Estimates for ideal, clean interfaces

Compound  Theory  Work of separation W_sep [J/m^2]
cubic Pd (110)/orthorhombic Ru4Si3 (001) interface  estimated r²SCAN+rVV10  4
cubic InP (110)/cubic CsBr (100) interface  estimated r²SCAN+rVV10  0.5
cubic ScPt3 (110)/cubic InTe (111) interface  estimated r²SCAN+rVV10  2.9
hexagonal VB2 (10-12)/cubic Fe (100) interface  estimated r²SCAN+rVV10  5.5